Estimates from a network trained on simulations for possibly hypothetical materials (not first-principles results):

[ML-DFT (r2SCAN)] monoclinic MoV₂SnSrO₁₁ (space group Cc) (remark: without LO-TO splitting): highest-frequency Γ mode without LO–TO splitting = 991 cm^-1
[ML-r²SCAN+rVV10] hexagonal CdS(101̄0) on top of Li₃N(101̄0), lattice match 2 (remark: this method failed a lab check): W_sep = 0.89 J m⁻²
[ML-r²SCAN+rVV10] R-3c InBO3(10-11) on Pmc21 AlGaN2(010) [wurtzite (10-10)] (remark: this method failed a lab check): W_sep = 1.61 J m⁻²
[ML-DFT (r2SCAN)] rhombohedral EuCrC₂O₆ (space group R3̄): formation energy = -2.15 eV atom⁻¹
[ML-HSE06 with spin–orbit coupling] CdS0.6875Se0.0625Te0.25/GaSb on Al0.5625Ga0.4375Sb(001) (remark: this method failed a lab check): valence band offset of the first layer with respect to the second layer = -1.27 eV
[ML-r²SCANh] HfAl3Bi9O20 (space group P42/mbc) (remark: without LO-TO splitting): highest-frequency Γ mode without LO–TO splitting = 806 cm^-1
[ML-DFT (r2SCAN)] V2RuMn (space group Fm-3m): predicted band gap Eg = 0.00 eV
[ML-r²SCAN+rVV10] 70ZrO₂-30TeO₂ glass (mol%) (remark: a learned potential made the glass): energy of formation = -2.87 eV atom⁻¹
[ML-DFT (r2SCAN)] Zn6Sn3Ge2AsRh12 (space group P4/nmm): bare plasma frequency ωpl = 3.98 eV
[ML-r²SCAN+rVV10] rhombohedral potassium protactinium antimonide (KPaSb₂) (space group R3̄m), (011̄2)-oriented surface, from the bulk band edges: E_vac − E_VBM = 4.06 eV
[ML-r²SCAN+rVV10] rhombohedral Zn₈InBi₆ intermetallic (space group R3̄): bare plasma frequency ωpl = 3.30 eV
[ML-DFT (PBEsol)] trigonal Cr₁₀Al₂Mn₂MgLa₃ (space group P3̄m1): formation energy = 0.21 eV atom⁻¹